Sr2Ba3O5 (Cmmm) by ML-r2SCAN => direction-averaged coefficient of linear thermal expansion (CLTE) at 300 K 15.3 ppm/°C